Machine-learning estimates for real and hypothetical materials (not simulated directly):

amorphous Si0.97Hf0.03O2 was studied in ML-r2SCAN+rVV10 (remark: a learned potential made the glass), where its Young's modulus equals 68 GPa.
amorphous In2O3-ZnO-SnO2-HfO2 (26.5 mol% ZnO, 25.2 mol% SnO2 and 15.9 mol% HfO2, balance In2O3) was studied in ML-r2SCAN+rVV10 (remark: a learned potential made the glass), where its Young's modulus equals 114 GPa.
amorphous H48Fe44P8 was studied in ML-r2SCAN (remark: a learned potential made the glass; the modulus is about 15% above a fully relaxed glass's), where its Young's modulus equals 118 GPa.
Within ML-r2SCAN+rVV10, amorphous La2O3-HfO2 (34.2 mol% La2O3, balance HfO2) (remark: a learned potential made the glass) is found to have a Young's modulus of 103 GPa.
amorphous P39H27C23N11 (2.721 g/cm3) was studied in ML-r2SCAN+rVV10 (remark: a learned potential made the glass), where its Young's modulus equals 220 GPa.
Within ML-r2SCAN+rVV10, amorphous Ga84Se13Sb3 (remark: a learned potential made the glass) is found to have a Young's modulus of 69 GPa.
Within ML-r2SCAN+rVV10, amorphous Si67La25B8 oxide (remark: a learned potential made the glass) is found to have a Young's modulus of 64 GPa.
amorphous SiO2-Al2O3-GeO2-Ta2O5 (22.9 mol% GeO2, 19.7 mol% Al2O3 and 7.6 mol% Ta2O5, balance SiO2) was studied in ML-r2SCAN+rVV10 (remark: a learned potential made the glass), where its Young's modulus equals 73 GPa.
amorphous Te73Ce24Ge3 was studied in ML-r2SCAN+rVV10 (remark: a learned potential made the glass), where its Young's modulus equals 29 GPa.
amorphous Si0.51C0.38H0.11 (2.281 g/cm3) was studied in ML-r2SCAN+rVV10 (remark: a learned potential made the glass), where its Young's modulus equals 154 GPa.
amorphous Ni68Cu20Si12 was studied in ML-r2SCAN (remark: a learned potential made the glass; the modulus is about 15% above a fully relaxed glass's), where its Young's modulus equals 116 GPa.
amorphous Al0.55Zn0.45O0.78N0.33 was studied in ML-r2SCAN+rVV10 (remark: a learned potential made the glass), where its Young's modulus equals 135 GPa.